Surrogate-model predictions

With ML-HSE06 hybrid DFT, we obtain for a C-on-N substitution neighboring a P-on-N substitution in h-BN in P63/mmc (remark: shallow levels aren't counted) a transition level below conduction band (+2/+1) of 5.47 eV.
With estimated HSE06 hybrid DFT, we obtain for a Lu-on-Hf substitution neighboring an Y-on-Hf substitution in ferroelectric orthorhombic HfO2 (remark: shallow levels aren't counted) a transition level below conduction band (+1/0) of 5.6 eV.
With surrogate HSE06 hybrid DFT, we obtain for a N-on-As substitution neighboring a Si-on-B substitution in zinc-blende BAs (remark: shallow levels aren't counted) a transition level below conduction band (+1/0) of 0.92 eV.
Calculations on a Ni-on-Zr substitution neighboring an interstitial Co atom in monoclinic ZrO2 with ML-predicted HSE06 hybrid DFT (remark: shallow levels aren't counted) yield a transition level below conduction band (+3/+1) of 4.31 eV.
Calculations on As on N's site next to Si on Al's site in wurtzite AlN in P63mc with estimated HSE06 hybrid DFT (remark: shallow levels aren't counted) yield a transition level below conduction band (+2/+1) of 5.01 eV.
Calculations on a C-on-Sn substitution neighboring an interstitial H atom in rutile SnO2 with ML-predicted HSE06 hybrid DFT (remark: shallow levels aren't counted) yield a transition level below conduction band (+2/+1) of 2.79 eV.
Calculations on C on Al's site next to a vacancy of O in θ-Al2O3 in C2/m with ML-estimated HSE06 hybrid DFT (remark: shallow levels aren't counted) yield a transition level below conduction band (-2/-3) of 0.41 eV.
Calculations on a Sb-on-Si substitution neighboring an interstitial C atom in alpha-quartz SiO2 in P3221 with ML-HSE06 hybrid DFT (remark: shallow levels aren't counted) yield a transition level below conduction band (+2/+1) of 6.25 eV.
Calculations on a Ge-on-Zn substitution neighboring a Si-on-Zn substitution in B4 ZnO with ML-estimated HSE06 hybrid DFT (remark: shallow levels aren't counted) yield a transition level below conduction band (+4/+2) of 1.04 eV.
Calculations on an interstitial H atom neighboring an interstitial Ni atom in beta-Ga2O3 in C2/m with surrogate HSE06 hybrid DFT (remark: shallow levels aren't counted) yield a transition level below conduction band (+3/+2) of 2.04 eV.
Calculations on an O-on-As substitution neighboring an interstitial Ni atom in cubic GaAs with ML-estimated HSE06 hybrid DFT (remark: shallow levels aren't counted) yield a transition level below conduction band (+1/-1) of 0.45 eV.
Calculations on a Mg-on-W substitution neighboring a N-on-Se substitution in 2H-WSe2 with ML-estimated HSE06 hybrid DFT (remark: shallow levels aren't counted) yield a transition level below conduction band (0/-1) of 1.2 eV.
With ML-predicted HSE06 hybrid DFT, we obtain for an Ag-on-Y substitution neighboring an O-site vacancy in cubic Y2O3 in Ia-3 (remark: shallow levels aren't counted) a transition level below conduction band (+1/0) of 4.41 eV.
Calculations on an Al-on-Ga substitution neighboring an interstitial Cu atom in hexagonal GaN with ML-predicted HSE06 hybrid DFT (remark: shallow levels aren't counted) yield a transition level below conduction band (+1/-1) of 0.07 eV.
With ML-HSE06 hybrid DFT, we obtain for a Be-on-Zr substitution neighboring a Re-on-Si substitution in ZrSiO4 in I41/amd (remark: shallow levels aren't counted) a transition level below conduction band (0/-1) of 2.91 eV.
With ML-HSE06 hybrid DFT, we obtain for a P-on-O substitution neighboring an interstitial Li atom in ordered Hf0.5Zr0.5O2 in Pc (an ordered alloy) (remark: shallow levels aren't counted) a transition level below conduction band (+2/0) of 3.1 eV.